formula & symmetry & method & total (electronic + ionic) dielectric constant \\
\hline
Cs2InAlS4 & I-4 & ML-DFT (r2SCAN) & 8 \\
HgAl$_4$Ge$_3$As$_4$S$_6$ & P$\bar{1}$ & ML-DFT (r2SCAN) & 10 \\
Nd$_4$NiOS$_6$ & P6$_3$mc & ML-r²SCAN and HSE06 & 19 \\
Ga$_2$ThSrBaK$_2$O$_{10}$ & P$\bar{1}$ & ML-DFT (r2SCAN) & 13 \\